According to ML-r²SCAN, the (105) surface plane of P5Pd6Sr2 [I4/mmm] has a γ_surf of 0.8 J/m².
At the ML-r²SCAN level, the (001) surface plane of Ca2Ir3Ni3Sr [C2/m] shows a γ_surf of 1.0 J/m².
At the ML-r²SCAN level, the (105) surface plane of O2Pr2Sb [I4/mmm] shows a γ_surf of 0.9 J/m².
According to ML-r²SCAN, the (001) surface plane of H4InK [Pnma] has a γ_surf of 0.1 J/m².